Compound, Theory, Remark, Schottky barrier height for electrons [eV]
P4/mbm Hf3Ge2(111) contact to R-3m Ba3V2O8(01-12), ML-r2SCAN+rVV10 with HSE06 band edges, this method failed a lab check, 0.8
P6_3/mmc Cd(0001) contact to Fd-3m Ba2Nb2O7(100), ML-r2SCAN+rVV10 with HSE06 band edges, this method failed a lab check, 0.2
"I4/mcm CoSn2(100) contact to P4_2/mnm SnO2(110), fit 2", ML-r2SCAN+rVV10 with HSE06 band edges, this method failed a lab check, -0.3
Fm-3m Al(110) contact to Pm-3m CsCl(110), ML-r2SCAN+rVV10 with HSE06 band edges, this method failed a lab check, 2.4
Fm-3m TiN(100) contact to Pm-3m UO3(100), ML-r2SCAN+rVV10 with HSE06 band edges, this method failed a lab check, 0.4
Im-3m Nb(110) contact to I-42d CdGeAs2(110), ML-r2SCAN+rVV10 with HSE06 band edges, this method failed a lab check, -0.1
P6_422 TaSi2(10-10) contact to R3m Sb2TeSe2(0001), ML-r2SCAN+rVV10 with HSE06 band edges, this method failed a lab check, -0.1
P63/mmc TaS2(0001) on P213 RuGe(100), ML-r2SCAN+rVV10 with HSE06 band edges, this method failed a lab check, 0.3
P6_3/mcm Hf5Ge3(10-10) contact to I4/mmm Ba2ZrO4(001), ML-r2SCAN+rVV10 with HSE06 band edges, this method failed a lab check, 0.1
Immm V3B4(001) contact to P-3m1 Ge2As2Te5(0001), ML-r2SCAN+rVV10 with HSE06 band edges, this method failed a lab check, 0.0
P-31m Ta2N(10-10) contact to P6_3/mmc InGaO3(10-12), ML-r2SCAN+rVV10 with HSE06 band edges, this method failed a lab check, -0.3
Pm-3m LaMg(110) contact to P-3m1 HfS2(0001), ML-r2SCAN+rVV10 with HSE06 band edges, this method failed a lab check, 0.2